Learned estimates of DFT results for real and hypothetical materials (not first-principles results):

Calculations on Ba2CuGa (R3m) with ML-r2SCAN meta-GGA yield a ΔE_f of -0.3 eV atom⁻¹.

With ML-r2SCAN meta-GGA, we obtain for Mg5Zn4Sn (P4/mmm) a ΔE_f of 0.0 eV atom⁻¹.